Estimates for ideal, clean interfaces

formula & method & remark & W$_{sep}$ [J m-2] \\
\hline
HfB$_{2}$(11$\bar{2}$0)/Tm(10$\bar{1}$1) stack & ML-estimated r2SCAN+rVV10 & - & 3.91 \\
GaAs(110)/NaRhO$_{2}$(0001) stack & ML-estimated r2SCAN+rVV10 & - & 0.58 \\
B(10$\bar{1}$1)/WSe$_{2}$(0001) stack & ML-estimated r2SCAN+rVV10 & - & 0.7 \\
Co$_{2}$Al$_{9}$(001)/CuCrO$_{2}$(01$\bar{1}$2) stack & ML-estimated r2SCAN+rVV10 & this method failed a lab check: work of separation & 1.88 \\